Machine-learning estimates, not calculations

Pt3Ge (211) grown on FePt (100) by estimated r²SCAN+rVV10 => separation work 4 J/m^2
Pnma Ca3SiO(100) on F-43m BP(110) by estimated r²SCAN+rVV10 => separation work 1.3 J/m^2
Ta2C (01-11) grown on YH2 (111) by estimated r²SCAN+rVV10 => separation work 2.1 J/m^2
TmTl (100) grown on DyH2 (111) by estimated r²SCAN+rVV10 => separation work 1.8 J/m^2
BaCu2Se2 (001) grown on YPO4 (110) by estimated r²SCAN+rVV10 => separation work 0.6 J/m^2
Pd (001)/TiSi (110) (FeB type) interface by estimated r²SCAN+rVV10 (remark: this method has passed no lab check, and failed one on pairs that react) => ideal work of separation (W_sep) 4.1 J/m^2
MnPt (110) grown on RbTmO2 (10-14) by estimated r²SCAN+rVV10 (remark: this method failed a lab check: work of separation) => separation work 1.2 J/m^2
Nb (110) grown on TiW (100) [bcc (100)] by estimated r²SCAN+rVV10 => separation work 4 J/m^2
NiB (010) grown on Co2AlSi2 (01-11) by estimated r²SCAN+rVV10 => separation work 2.6 J/m^2
SrTl (111) grown on Cu2GeTe3 (121) by estimated r²SCAN+rVV10 => separation work 1.9 J/m^2
P4/mmm TiAl(001) on Fd-3m YRh2(111) by estimated r²SCAN+rVV10 => separation work 3.6 J/m^2
monoclinic MoO2 (010) grown on SiO2 (101) (P41212) by estimated r²SCAN+rVV10 (remark: this method failed a lab check: work of separation) => separation work 2.4 J/m^2
Pm-3m TiRu(110) on Pnma HfSi(110) by estimated r²SCAN+rVV10 => separation work 3.6 J/m^2
Fm-3m PtSn2(110) on Im-3m Nb(110) by estimated r²SCAN+rVV10 => separation work 3.3 J/m^2
Cu2CdSnTe4 (101) grown on Ba2PbO4 (110) by estimated r²SCAN+rVV10 => separation work 1.2 J/m^2
YRh2 (111) grown on TbHg (110) by estimated r²SCAN+rVV10 => separation work 3 J/m^2
SrPd2 (100) grown on t-ZrO2 (001) by estimated r²SCAN+rVV10 (remark: this method failed a lab check: work of separation) => separation work 1.3 J/m^2
ZrRu (100) grown on Ti3InN (100) by estimated r²SCAN+rVV10 => separation work 4.4 J/m^2
LaGaO3 (001) grown on trigonal Si3N4 (10-10) by estimated r²SCAN+rVV10 => separation work 3.9 J/m^2
Pm-3m NbRh3(111) on C2/m NbTe2(20-1) by estimated r²SCAN+rVV10 => separation work 2 J/m^2
TiTc (110) grown on Cs (111) by estimated r²SCAN+rVV10 => separation work 0.8 J/m^2
PbS (100) grown on CaCl2 (100) by estimated r²SCAN+rVV10 => separation work 0.4 J/m^2
P-3m1 TiTe2(0001) on C2/m AlNbO4(20-1) by estimated r²SCAN+rVV10 (remark: this method failed a lab check: work of separation) => separation work 0.2 J/m^2
BAs (110) grown on Ar (100) by estimated r²SCAN+rVV10 => separation work 0.1 J/m^2
Fm-3m Al(111) on Pmmn TaNi3(010) by estimated r²SCAN+rVV10 => separation work 4.4 J/m^2
RbDyS2 (0001) grown on Bi2O2Se (112) by estimated r²SCAN+rVV10 => separation work 0.4 J/m^2
TiAl (101) grown on NaLuS2 (0001) by estimated r²SCAN+rVV10 (remark: this method failed a lab check: work of separation) => separation work 0.5 J/m^2
RbO (011) grown on InI (001) by estimated r²SCAN+rVV10 => separation work 0.3 J/m^2
β-Co (100) grown on SiO2 (100) (I-42d) by estimated r²SCAN+rVV10 (remark: this method failed a lab check: work of separation) => separation work 1.9 J/m^2
HfSe2 (0001) grown on MgBr2 (0001) by estimated r²SCAN+rVV10 => separation work 0.2 J/m^2
Ru (0001) grown on Mo2GaC (10-10) by estimated r²SCAN+rVV10 => separation work 2.9 J/m^2
PtS (112) grown on IrF3 (01-12) by estimated r²SCAN+rVV10 => separation work 1 J/m^2